Learned estimates of DFT results for real and hypothetical materials (not first-principles results)

When Ir2RhCo3 (P4/mmm) is calculated with ML-r2SCAN, the mean interband ε2 from 800 to 2500 nm is 71.6.

We ran ML-r2SCAN on TaY3N4 (P-1) and found that its mean interband ε2 from 800 to 2500 nm is 17.3.